Estimated by a model fitted to DFT

monoclinic HfO2, complex of substitutional As on the Hf sublattice and a Sr_Hf substitution by ML-predicted HSE06 (remark: shallow levels aren't counted) → energy of the +1/-1 transition above the valence band top 1.18 eV